According to ML-r2SCAN, Zn3GeF8 (Cm) has an electronic permittivity of 2.4. According to ML-HSE06, Ag3InHfO5 (Cmc21) has an electronic permittivity of 4.6. According to ML-r²SCAN+U and HSE06, La3SnGa5O14 (P321) has an electronic permittivity of 3.6. According to ML-HSE06, RbHTe (Amm2) has an electronic permittivity of 4.2. According to ML-r2SCAN, copper(I) tetracyanoborate (CuBC4N4) (P-43m) has an electronic permittivity by r2SCAN of 2.9. According to ML-HSE06, Ca2Cu(OH)6 (P21/c) has an electronic permittivity of 2.9. According to ML-r2SCAN, Ba4GeSiB4O14 (P1) has an electronic permittivity of 3.0. According to ML-r2SCAN, C4H6O3N2 (P212121) has an electronic permittivity by r2SCAN of 2.6. According to ML-r2SCAN, Mg2Sc2O5 (R3m) has an electronic permittivity by r2SCAN of 3.6. At the ML-HSE06 level, caesium sulphide (Cs2S) (I4132) shows an electronic permittivity of 3.4. At the ML-HSE06 level, strontium orthophosphate (Sr3(PO4)2) (R-3m) shows an electronic permittivity of 2.9. At the ML-r2SCAN level, RbEuO2 (C2/c) shows an electronic permittivity of 3.9. According to ML-r2SCAN, Y2HfS5 (Pnma) has an electronic permittivity of 7.9. At the ML-r2SCAN level, Ra3YRhO6 (R-3c) shows an electronic permittivity of 4.8. At the ML-HSE06 level, AuTaO4 (P21/c) shows an electronic permittivity of 5.7. According to ML-r2SCAN, Mg3Te2Se (Imm2) has an electronic permittivity by r2SCAN of 4.8.